Approximate values from a learned model for known or invented materials (not calculations).

* Cr2AlSn2 (space group P4/mbm, #127): ML-r²SCAN free-carrier plasma frequency 2.8 eV
* TiCrTc2 (space group Fm-3m, #225): ML-r²SCAN estimated E_gap 0.0 eV
* YWN3 (11-20) surface (space group R3c, #161): ML-r²SCAN surface energy per unit area 1.5 J m⁻²
* Ti4O7 (space group P1, #1): ML-r2SCAN+U and HSE06 static dielectric constant 33
* In0.6875Ga0.3125As0.875Sb0.125/In0.4375Al0.5625As0.75Sb0.25 heterostructure, pseudomorphic on AlSb(001): ML-HSE06+SOC (remark: this method failed a lab check) VBO (In0.6875Ga0.3125As0.875Sb0.125 relative to In0.4375Al0.5625As0.75Sb0.25) 0.1 eV
* TaWO4 (110) surface (space group I4_1md, #109), from the bulk band edges: ML-r2SCAN+U ionisation energy 5.3 eV
* Fm-3m NaBr(100) on R-3c GaBO3(10-11): ML-r2SCAN+rVV10 with HSE06 band edges VBO (NaBr relative to GaBO3) 1.6 eV
* P-3m1 HfSe2(0001) on P-4m2 CdZnTe2(112) [zincblende (110)]: ML-r2SCAN+rVV10 with HSE06 band edges VBO (HfSe2 relative to CdZnTe2) -0.5 eV